Ga0.5625Al0.4375As/Zn0.375Hg0.625S heterostructure (substrate: InP(110)) by ML-HSE06 + spin-orbit coupling (remark: this method failed a lab check) → conduction-band edge of Hg0.625Zn0.375S above that of Al0.4375Ga0.5625As -0.93 eV